Surrogate-model predictions

Q: What does ML-HSE06 give for Hf on Ga's site next to Zn on Ga's site in wurtzite GaN [P63mc]?
A: The binding energy (neutral defects, positive if bound) is 3.43 eV.

Task: estimate the surrogate HSE06 result for the C(i)-Ta(B) associate in cubic BN [F-43m, No. 216] (remark: shallow levels aren't counted).
Answer: charge-state transition level (2+/3+) referenced to the VBM 0.28 eV

Q: What does ML-predicted HSE06 give for the C(i)-F(As) associate in AlAs (remark: shallow levels aren't counted)?
A: The charge-state transition level (+/2+) under the CBM is 1.71 eV.

Task: estimate the ML-HSE06 result for La on Al's site next to Zr on Al's site in wurtzite AlN [P63mc] (remark: shallow levels aren't counted).
Answer: charge-state transition level (-/0) referenced to the VBM 5.02 eV

Q: What does estimated HSE06 give for Li on Al's site next to Mg on Al's site in α-Al2O3 [R-3c]?
A: The binding energy (neutral defects, positive if bound) is 0.87 eV.

Task: estimate the ML-predicted r2SCAN result for N migration by the interstitial mechanism in HfO2 [Pca21] (polar orthorhombic, charge +5).
Answer: migration barrier 0.96 eV

Task: estimate the ML-predicted HSE06 result for the N(i)-Li(Ga) associate in monoclinic Ga2O3.
Answer: binding energy (neutral defects, positive if bound) 3.52 eV

Q: What does surrogate HSE06 give for the H(i)-Cu(i) associate in 2H-WSe2?
A: The binding energy (Cu(i) (q = +1) + H(i) (q = 0) -> (Cu(i)–H(i)) (q = +1), positive if bound) is 0.09 eV.

Q: What does ML-predicted r2SCAN give for Co(i) diffusion in ordered crystalline InGaZnO4 (charge state +3)?
A: The migration barrier is 1.22 eV.

Task: estimate the ML-predicted HSE06 result for the Na(i)-Ti(C) associate in 3C-SiC [F-43m, No. 216].
Answer: binding energy (Ti(C) (q = +1) + Na(i) (q = +1) -> (Ti(C)–Na(i)) (q = +2), positive if bound) 0.14 eV

Task: estimate the ML-estimated HSE06 result for the Ni(Si)-I(N) associate in sinoite (Si2N2O).
Answer: binding energy (Fermi energy at the conduction band edge, positive if bound) 0.53 eV

Q: What does ML-predicted HSE06 give for Y on Zr's site next to interstitial Hf in HfZrO4 [Pc] (an ordered alloy)?
A: The binding energy (Fermi energy at mid-gap, positive if bound) is 0.97 eV.

Task: estimate the ML-HSE06 result for the Cu(i)-S(Mo) associate in molybdenite (MoS2) [P6_3/mmc, No. 194] (remark: shallow levels aren't counted).
Answer: charge-state transition level (0/+) referenced to the VBM 0.29 eV

Q: What does ML-predicted HSE06 give for the N(O)-N(O) associate in hexagonal La2O3 (remark: shallow levels aren't counted)?
A: The charge-state transition level (2-/+) referenced to the VBM is 2.76 eV.

Q: What does ML-predicted HSE06 give for the Cu(i)-Li(Be) associate in α-BeO (remark: shallow levels aren't counted)?
A: The charge-state transition level (2-/0) referenced to the VBM is 8.1 eV.

Task: estimate the ML-estimated HSE06 result for the Mn(i)-B(Y) associate in C-type Y2O3.
Answer: binding energy (B(Y) (q = 0) + Mn(i) (q = +3) -> (B(Y)–Mn(i)) (q = +3), positive if bound) 1.74 eV

Q: What does ML-r2SCAN give for Co(i) diffusion in GaP (charge state +1)?
A: The migration barrier is 0.64 eV.

Task: estimate the surrogate r2SCAN result for Y migration by the vacancy mechanism in TaC [Fm-3m] (rock-salt, on C's site, paired with a vacancy of C).
Answer: migration barrier 4.32 eV

Task: estimate the surrogate HSE06 result for the Si(Zn)-Ca(Zn) associate in ZnTe (remark: shallow levels aren't counted).
Answer: charge-state transition level (0/2+) referenced to the VBM 1.23 eV

Task: estimate the ML-estimated HSE06 result for Fe on Zr's site next to Si on Zr's site in monoclinic ZrO2 [P21/c].
Answer: binding energy (neutral defects, positive if bound) 0.33 eV

Task: estimate the estimated r2SCAN result for As migration by the interstitial mechanism in C [Fd-3m] (diamond-cubic, charge +1).
Answer: migration barrier 4.19 eV

Task: estimate the ML-estimated HSE06 result for Sn on Ge's site next to interstitial F in diamond-cubic Ge [Fd-3m].
Answer: binding energy (neutral defects, positive if bound) -0.01 eV

Q: What does estimated HSE06 give for the Ga(O)-As(Zn) associate in ZnO?
A: The binding energy (As(Zn) (q = +1) + Ga(O) (q = +1) -> (As(Zn)–Ga(O)) (q = +2), positive if bound) is 1.93 eV.

Task: estimate the ML-r2SCAN result for Ni(i) diffusion in ZnSe (charge state +2).
Answer: migration barrier 0.51 eV

Q: What does estimated HSE06 give for the I(Si)-Bi(Si) associate in Si (remark: shallow levels aren't counted)?
A: The charge-state transition level (0/+) referenced to the VBM is 0.75 eV.

Q: What does ML-predicted r2SCAN give for Ta migration by the interstitial mechanism in SnO [P4/nmm] (tetragonal, charge +5)?
A: The migration barrier is 1.4 eV.

Task: estimate the surrogate HSE06 result for the W(Ga)-P(As) associate in GaAs.
Answer: binding energy (P(As) (q = 0) + W(Ga) (q = +3) -> (P(As)–W(Ga)) (q = +3), positive if bound) -0.17 eV

Task: estimate the ML-predicted HSE06 result for the Zr(In)-Re(In) associate in cubic In2O3.
Answer: binding energy (Fermi energy at mid-gap, positive if bound) -0.93 eV

Task: estimate the surrogate HSE06 result for the Sr(La)-Re(La) associate in rhombohedral perovskite LaAlO3 (remark: shallow levels aren't counted).
Answer: charge-state transition level (0/+) referenced to the VBM 2.64 eV

Q: What does ML-predicted HSE06 give for B on Ca's site next to a vacancy of F in CaF2 [Fm-3m] (remark: shallow levels aren't counted)?
A: The charge-state transition level (2-/-) referenced to the VBM is 8.81 eV.

Q: What does ML-HSE06 give for the complex formed by vanadium replacing germanium and tin replacing germanium in zincblende Si0.5Ge0.5 (ordered alloy structure)?
A: The binding energy (neutral defects, positive if bound) is 0.07 eV.

Task: estimate the surrogate HSE06 result for the K(i)-O(Si) associate in α-quartz SiO2.
Answer: binding energy (Fermi energy at mid-gap, positive if bound) 1.87 eV